Neither calculated nor measured, every value below is a machine-learned model's estimate of what the named method would find. Some random noise has been added.

ML-estimated r2SCAN puts the minimum segregation energy (interface minus semiconductor interior, at the most favourable site) for one Zr atom in an interstitial position placed at the Bi-on-Si (001) interface (remark: an idealized interface) at about -0.9 eV.
The ML-estimated r2SCAN value of the segregation energy per dopant atom for an extra O atom between lattice sites at the interface of Si (110) with an overlayer of Na (remark: an idealized interface) is about -2.2 eV.
Evaluating the segregation energy (negative when the best interface site is more stable than a site inside the semiconductor) for the Ag_i defect at an interface site in the PdGe (MnP type)/Si (001) stack (remark: an idealized interface) with ML-estimated r2SCAN gives -2.08 eV.
For a single Hf interstitial at the boundary between Si (001) and a film of a-Zr₀.₆Tm₀.₄O₁.₅₄N₀.₁₇ (remark: an idealized interface; a learned potential made the glass), the segregation energy (dopant energy at the best interface site minus that inside the semiconductor) expected from ML-estimated r2SCAN is -8.4 eV.
In the case of the Sb_Si substitutional defect in the interfacial region of Ag (fcc)/SiGe (001) (remark: an idealized interface), the best-site segregation energy from ML-estimated r2SCAN is -1.01 eV.
In ML-estimated r2SCAN, the interface segregation energy associated with the C interstitial in the interfacial region of Li (bcc)/Ge (001) (remark: an idealized interface) is -3.35 eV.
For the C interstitial where Y₂Au (relaxed from COD 2018284) meets Si (110) (remark: an idealized interface), the segregation energy (dopant energy at the best interface site minus that inside the semiconductor) at the ML-estimated r2SCAN level of theory is -2.29 eV.
Q: What is the ML-estimated r2SCAN dopant segregation energy (best interface site relative to the semiconductor interior, negative if the interface is preferred) for the W (bcc)/Si (001) heterointerface hosting interstitial Nb (remark: an idealized interface)? A: about -2.2 eV.
Turning to an interface between Cu and Si (111) containing C at an interstitial site (remark: an idealized interface), the ML-estimated r2SCAN interfacial segregation energy (energy at the preferred interface site, taking the semiconductor interior as zero) amounts to about -1.99 eV.
The bulk-to-interface segregation energy that ML-estimated r2SCAN assigns to Ga occupying one Ge site at the interface of Ge (001) with an overlayer of ScCu₂Ga (remark: an idealized interface) is about -0.7 eV.
If you need the energy of segregation (dopant at the optimal interface site minus dopant in the semiconductor) for a single Se atom replacing Si at the interface of Si (001) with an overlayer of Ti₂Pd₃ (relaxed from COD 1522188) (remark: an idealized interface), ML-estimated r2SCAN gives about -1.43 eV.
ML-estimated r2SCAN | the Co_i defect at the buried interface of Sc-covered Ge (110) (remark: an idealized interface) | solute segregation energy (energy with the dopant at its preferred interface site less that with it in the semiconductor) | -2.13 eV
Using ML-estimated r2SCAN, we find that the best-site segregation energy (interface minus semiconductor interior) for a single Hf interstitial at the PtSi/Ge (111) interface (remark: an idealized interface) is -3.1 eV.
[ML-estimated r2SCAN] The interface segregation energy (referenced to the dopant inside the semiconductor, negative if the best interface site attracts it) for an extra vanadium atom between lattice sites at the interface of Si (110) with an overlayer of VPt₂ (relaxed from COD 1538092) (remark: an idealized interface) is -1.6 eV.
We consider a single Ta interstitial at the interface of Si (001) with an overlayer of LaB₆ (remark: an idealized interface), for which the ML-estimated r2SCAN segregation energy per atom (most stable interface position minus a position inside the semiconductor) is -2.1 eV.
